CoF5 (P2_1) | ML-r²SCAN+U+rVV10 | predicted bandgap volume deformation potential αV: 0.66 eV
RbSrCrO4 (P-31m) | ML-r²SCAN+U | predicted bandgap volume deformation potential αV: 0.03 eV